# Estimates from a network trained on simulations for materials that may not exist (not first-principles results)

ML-r2SCAN+rVV10 run on amorphous ZrO2-Ta2O5-HfO2 (molar ratio 65.1:14.3:20.6) (remark: a learned potential made the glass) finished: density ρ = 6.93 g cm⁻³